These notes report only estimates from a machine-learned model of what the named methods would give, not calculations or measurements. Some random noise has been added.

The ML-r2SCAN+rVV10 value of the work of separation for the RuAl(110)/ZrO2(111) (baddeleyite structure) junction incorporating Mg impurities at 1.0e15 cm⁻² (remark: this method failed a lab check: a work of adhesion's change between two substrates) is 1.7 J/m2.
Note that the ML-r2SCAN relaxed separation work (lower of the values for leaving the impurity on the film or on the substrate) for the Ru(0001)/HfO2(001) (tetragonal zirconia structure) interface with 1/2 ML of N (remark: not checked against measurements) is 1.0 J/m2.
Going by ML-r2SCAN, the work of separation (relaxed, with the impurity staying on whichever surface gives the lower energy) for Al3Sc(111) in contact with SiO2(001) (α-cristobalite structure) across an interface containing an amount of C equivalent to 3/4 ML (remark: not checked against measurements) should be 1.8 J/m².
The short answer is that the ML-r2SCAN+rVV10 relaxed work of adhesion for TaB(101) (CrB structure) coated with Au(001), with 6.4 atoms of C per square nanometre at the boundary (remark: this method has passed no lab check, and failed one on pairs that react) is 2.1 J/m².
